Surrogate-model predictions

{"formula": "CoSi2(110)/CaTiO3(100)", "xc": "estimated r²SCAN+rVV10", "remark": "this method failed a lab check: work of separation", "work of separation [J/m²]": 1.86}
{"formula": "YB12(111)/RuB2(100)", "xc": "estimated r²SCAN+rVV10", "work of separation [J/m²]": 4.61}
{"formula": "Pd(111)/Cu2GeTe3(101)", "xc": "estimated r²SCAN+rVV10", "work of separation [J/m²]": 2.25}
{"formula": "BaNbO3(100)/Ge(111)", "xc": "estimated r²SCAN+rVV10", "remark": "this method failed a lab check: work of separation", "work of separation [J/m²]": 1.48}
{"formula": "TiSb2(101)/ScAuSn(110)", "xc": "estimated r²SCAN+rVV10", "remark": "this method failed a lab check: work of separation", "work of separation [J/m²]": 1.9}
{"formula": "MnGa(001)/rhombohedral MoS2(0001)", "xc": "estimated r²SCAN+rVV10", "remark": "this method failed a lab check: work of separation", "work of separation [J/m²]": 1.49}
{"formula": "NdGa2(10-12)/Ba3P4(100)", "xc": "estimated r²SCAN+rVV10", "remark": "this method failed a lab check: work of separation", "work of separation [J/m²]": 1.56}
{"formula": "LaBi(100)/HoS(100)", "xc": "estimated r²SCAN+rVV10", "work of separation [J/m²]": 0.88}